Approximate values: calculated results with some random noise added.

For a complex of substitutional B on the C site and substitutional Mg on the Si site (B_C–Mg_Si) in 4H-SiC (P63mc) (remark: B_C–Mg_Si can rearrange into a lower defect), we find the approximate DFT-r2SCAN (-2/-3) defect level above the top of the valence band to be 2.95 eV.
For the CBO (AlAs0.4375P0.5625 relative to Al0.875Ga0.125As) of Al0.875Ga0.125As/AlAs0.4375P0.5625 on GaAs(001), approximate HSE06+SOC yields about -0.2 eV.
When the Ru (10-15) GB + S interstitial (site #2) is treated with approximate HSE06 (Ansatz, on a learned potential's structure, coarse mesh), the grain boundary segregation energy per defect is -2.16 eV.
Note that the approximate DFT-r2SCAN (0/-1) defect level above the top of the valence band for a complex of substitutional Ag on the Cd site and substitutional As on the Te site (Ag_Cd–As_Te) in cubic CdTe (remark: the host may rearrange around Ag_Cd–As_Te(0)) is about 0.0 eV.
This section concerns a complex of substitutional Ge on the Y site and a vacant O site (Ge_Y–Va_O) in cubic Y2O3, whose metastable (+1/0) defect level above the top of the valence band in approximate DFT-r2SCAN is about 3.08 eV.
According to approximate r2SCAN+rVV10 with HSE06 band edges, the CBO (InP relative to InSe) for cubic InP(111)B grown on rhombohedral InSe(0001) equals 2.03 eV.
The approximate DFT-r2SCAN value of the Arrhenius activation energy for diffusion for the Zr–vacancy pair moving on the Rh sublattice in fcc Rh is about 3.8 eV.
For a complex of substitutional In on the Ga site and substitutional Li on the Ga site (In_Ga–Li_Ga) in wurtzite GaN, the approximate DFT-HSE06 (-1/-2) defect level above the top of the valence band is 1.4 eV.
